Estimated by a model fitted to DFT

According to ML-r²SCAN+rVV10, Pd$_{3}$Sn(111) on a Ti$_{3}$AlC$_{2}$(0001) substrate has a work of separation of 4.2 J/m².
At the ML-r²SCAN+rVV10 level, CuInO$_{2}$(11-20) on a Ba$_{4}$Ta$_{2}$O$_{9}$(10-10) substrate shows a work of separation of 0.8 J/m².
At the ML-r²SCAN+rVV10 level, Sb$_{2}$Te(0001) on a Co$_{2}$Si(001) substrate shows a work of separation of 1.7 J/m².
According to ML-r²SCAN+rVV10, In(110) on a Cu$_{2}$HgGeS$_{4}$(110) substrate (remark: this method failed a lab check: work of separation) has a work of separation of 1 J/m².
According to ML-r²SCAN+rVV10, P63/mmc CuS(0001) on I4/m Nb5Se4(110) has a work of separation of 1.4 J/m².
According to ML-r²SCAN+rVV10, orthorhombic perovskite-type LaGaO$_{3}$(010) covered by Pd(111) (remark: this method failed a lab check: a work of adhesion's change between two substrates) has a work of separation of 1.9 J/m².
At the ML-r²SCAN+rVV10 level, TaSe$_{3}$(001) on a CoB(110) substrate shows a work of separation of 1.7 J/m².
According to ML-r²SCAN+rVV10, TaN(10-11) [P-62m] on a NbAu$_{2}$(10-11) substrate has a work of separation of 3.1 J/m².
At the ML-r²SCAN+rVV10 level, Au(100) on a Zr(0001) substrate shows a work of separation of 4.1 J/m².
At the ML-r²SCAN+rVV10 level, TiRu(110) on a Ba$_{2}$BiSbO$_{6}$(11-20) substrate (remark: this method failed a lab check: work of separation) shows a work of separation of 3.3 J/m².
At the ML-r²SCAN+rVV10 level, Im-3m Mo(100) on Pbam Ru5Si3(010) shows a work of separation of 5.1 J/m².
At the ML-r²SCAN+rVV10 level, TiAl$_{3}$(001) on a Pd$_{4}$S(110) substrate shows a work of separation of 4.6 J/m².
At the ML-r²SCAN+rVV10 level, MnAs(10-10) on an Y$_{6}$WO$_{12}$(11-20) substrate (remark: this method failed a lab check: work of separation) shows a work of separation of 0.7 J/m².
According to ML-r²SCAN+rVV10, hexagonal Co(10-11) on a Ni$_{3}$Sn$_{4}$(100) substrate has a work of separation of 3.1 J/m².
According to ML-r²SCAN+rVV10, Ti$_{2}$C(100) on a NbGa$_{3}$(001) substrate has a work of separation of 3.1 J/m².
At the ML-r²SCAN+rVV10 level, Pm-3n V3Si(100) on Pm-3m LuPd(110) shows a work of separation of 3.1 J/m².
According to ML-r²SCAN+rVV10, Mg(0001) on a Ni$_{2}$In$_{3}$(0001) substrate has a work of separation of 1.6 J/m².
At the ML-r²SCAN+rVV10 level, GaS(0001) on a K$_{2}$SnCl$_{6}$(111) substrate shows a work of separation of 0.2 J/m².
At the ML-r²SCAN+rVV10 level, NbIr(100) on a MgF$_{2}$(100) substrate (remark: this method failed a lab check: work of separation) shows a work of separation of 0.8 J/m².
According to ML-r²SCAN+rVV10, cubic CdS(110) on a La$_{2}$SiO$_{5}$(10-1) substrate has a work of separation of 0.8 J/m².
At the ML-r²SCAN+rVV10 level, Au(001) on NbB(111) (CrB structure) (remark: this method has passed no lab check, and failed one on pairs that react) shows a work of separation of 3.3 J/m².
According to ML-r²SCAN+rVV10, SnTe(100) on a SnSe$_{2}$(0001) substrate has a work of separation of 0.3 J/m².
According to ML-r²SCAN+rVV10, R-3m RbErS2(10-14) on R-3m RbHoSe2(10-14) has a work of separation of 1 J/m².
At the ML-r²SCAN+rVV10 level, Cu$_{2}$CdSiTe$_{4}$(001) on a HfPdSn(100) substrate shows a work of separation of 1.7 J/m².